Surrogate-model predictions

Task: estimate the estimated HSE06 result for P on O's site next to interstitial N in m-HfO2.
Answer: equilibrium binding energy at mid-gap 1.51 eV

Q: What does estimated HSE06 give for the Cl_C-Cl_C complex in 3C-SiC (remark: shallow levels aren't counted)?
A: The +4/+3 thermodynamic level (from VBM) is 1.08 eV.

Task: estimate the ML-predicted HSE06 result for the Ca_Ga-N_i pair in wurtzite GaN (space group P63mc).
Answer: charge-conserving binding energy for Ca_Ga(-1) + N_i(0) → Ca_Ga–N_i(-1) 0.42 eV

Task: estimate the surrogate HSE06 result for Ag on the Si sublattice immediately neighbouring the Sb_Si substitutional defect in silicon (remark: shallow levels aren't counted).
Answer: transition level above valence band (+1/0) 0.35 eV

Task: estimate the ML-HSE06 result for a complex of Re substituting for Mo and Ta at a site normally held by Mo at nearest-neighbour separation in 2H-MoS2 (space group P63/mmc).
Answer: binding energy of the -1 complex -0.06 eV

Q: What does ML-estimated HSE06 give for Si on the Al sublattice in the first coordination shell of Te at a site normally held by O in θ-Al2O3?
A: The binding energy of the pair in charge state +4 is -1.19 eV.

Q: What does ML-estimated HSE06 give for interstitial H adjacent to the Se-on-O substitution in monoclinic ZrO2?
A: The binding energy (positive if they attract) (Se_O(+2) + H_i(+1) → Se_O–H_i(+3)) is -0.04 eV.

Task: estimate the ML-HSE06 result for N at an interstitial site in the first coordination shell of a single Al atom replacing Ga in beta-Ga2O3.
Answer: binding energy when E_F lies at the conduction band's bottom 0.14 eV

Q: What does ML-estimated HSE06 give for the Be_Si-Ti_Si pair in β-Si3N4 (remark: shallow levels aren't counted)?
A: The -2/-3 level below the conduction band minimum is 0.88 eV.

Q: What does surrogate HSE06 give for the Br_N-Re_Al pair in wurtzite AlN (space group P63mc) (remark: shallow levels aren't counted)?
A: The -1/-2 thermodynamic level (from VBM) is 5.6 eV.

Q: What does ML-predicted HSE06 give for a complex of Sn at an In site and interstitial C in bixbyite In2O3 (space group Ia-3)?
A: The binding energy (positive if they attract) (Sn_In(+1) + C_i(+2) → Sn_In–C_i(+3)) is -0.4 eV.

Task: estimate the ML-estimated HSE06 result for Sb on B's site next to Sb on B's site in cubic BN (remark: shallow levels aren't counted).
Answer: thermodynamic -1/-2 level above the valence band 5.62 eV

Task: estimate the estimated HSE06 result for Ca on Ga's site next to a vacancy of As in zinc-blende GaAs.
Answer: neutral binding energy 2.15 eV

Q: What does ML-estimated r2SCAN give for the interstitial Mn atom, q = +3 in C (diamond-cubic)?
A: The migration barrier is 2.41 eV.

Q: What does surrogate HSE06 give for As on O's site next to Mn on La's site in rhombohedral perovskite LaAlO3?
A: The binding energy (positive if they attract) (As_O(+1) + Mn_La(-1) → As_O–Mn_La(0)) is 1.71 eV.

Task: estimate the estimated HSE06 result for aluminum in place of one silicon atom next to substitutional nitrogen on the oxygen sublattice in quartz (SiO2) (space group P3221).
Answer: binding energy of the -2 complex -1.78 eV

Task: estimate the ML-HSE06 result for the first-neighbour pair formed by substitutional La on the Ti site and As substituting for O in anatase TiO2.
Answer: complex binding energy, As_O(+1) + La_Ti(-1) → As_O–La_Ti(0) 0.43 eV